Estimated by a model fitted to DFT

At the surrogate HSE06 level, the Hf_Ga-W_Ga pair in β-Ga2O3 in C2/m (remark: shallow levels aren't counted) shows a +3/+2 level relative to the VBM of 2.03 eV.

According to ML-predicted HSE06 hybrid DFT, B on Si's site next to interstitial vanadium (V, which isn't a vacancy) in β-Si3N4 in P63/m has a binding energy (positive if they attract) (B_Si(0) + vanadium_i(+2) → B_Si–vanadium_i(+2)) of 1.6 eV.

According to ML-predicted HSE06, a nearest-neighbor pair of interstitial N and As on the Mg site in rock-salt MgO has an association energy for As_Mg(0) + N_i(-1) → As_Mg–N_i(-1) of 1.42 eV.

According to estimated HSE06, As on O's site next to interstitial F in α-quartz SiO2 in P3221 has a binding energy (Fermi level at the conduction band's bottom) of -0.42 eV.

At the surrogate HSE06 level, the first-neighbour pair formed by a single Sr atom replacing Ti and a single I atom replacing O in rutile TiO2 shows a fixed-charge binding energy for I_O(+3) + Sr_Ti(0) + h⁺ → I_O–Sr_Ti(+4) of 0.9 eV.

According to ML-estimated HSE06, a nearest-neighbor pair of Na replacing a B atom and I substituting for N in cubic BN has a binding energy of the complex formed via I_N(+2) + Na_B(0) → I_N–Na_B(+2) of 2.63 eV.

According to surrogate HSE06, an extra, interstitial Cr atom beside the Zr vacancy in monoclinic ZrO2 (remark: shallow levels aren't counted) has a ε(+1/0) above the valence band maximum of 1.41 eV.

According to ML-predicted HSE06, one Ga atom in place of a host N atom and Hf on the Ga sublattice on neighbouring sites in α-GaN (remark: shallow levels aren't counted) has a position of the 0/-1 level above the VBM of 2.4 eV.